The ML-estimated elastic constant C44 of NbI2 is on the order of 9.3 gigapascals. The ML-estimated elastic constant C44 of SrCrTe4 is on the order of 12.3 gigapascals. The ML-estimated elastic constant C44 of Ni2PbO4 is on the order of 52 gigapascals. The ML-estimated elastic constant C44 of YbO12 is on the order of 7.0 gigapascals.